Estimates for ideal, clean interfaces

Ni (001) in contact with Y2O3 (110) was studied in ML-r2SCAN+rVV10 (remark: this method failed a lab check: a work of adhesion's change between two substrates), where its interfacial work of separation equals 1.66 J/m2.
a MgPSe3 (0001)/KPrO2 (0001) junction was studied in ML-r2SCAN+rVV10, where its interfacial work of separation equals 0.35 J/m2.
a tetragonal MoO2 (100)/NiSi2 (110) junction was studied in ML-r2SCAN+rVV10, where its interfacial work of separation equals 1.34 J/m2.
Cu(111) on B-ended YB2(0001) (aluminium diboride structure) was studied in ML-r2SCAN+rVV10 (remark: this method has passed no lab check, and failed one on pairs that react), where its interfacial work of separation equals 4.51 J/m2.
Within ML-r2SCAN+rVV10, a ScB2 (0001)/Te2O5 (100) junction (remark: this method failed a lab check: work of separation) is found to have an interfacial work of separation of 6.17 J/m2.
Within ML-r2SCAN+rVV10, a ScAlN2 (100) [wurtzite (11-20)]/LaOS (110) junction is found to have an interfacial work of separation of 1.11 J/m2.
Within ML-r2SCAN+rVV10, R-3m CaCN2(01-12) on F-43m Li2AgSb(110) is found to have an interfacial work of separation of 0.66 J/m2.
Within ML-r2SCAN+rVV10, an AuZn (110)/MgSc2S4 (110) junction (remark: this method failed a lab check: work of separation) is found to have an interfacial work of separation of 0.9 J/m2.